Properties predicted by machine learning for known or invented materials (not first-principles results):

[ML-r2SCAN] O28H26Si2 (P-1, triclinic): r2SCAN gap without the coupling = 1.96 eV
[ML-r2SCAN] C6H19N7O4 (P-1, triclinic): r2SCAN gap without the coupling = 3.94 eV
[ML-r2SCAN] RaSiO3 (C2/c, monoclinic): r2SCAN gap without the coupling = 4.93 eV
[ML-r2SCAN] FrCs3Si2H10F2 (I4mm, tetragonal): r2SCAN gap without the coupling = 3.45 eV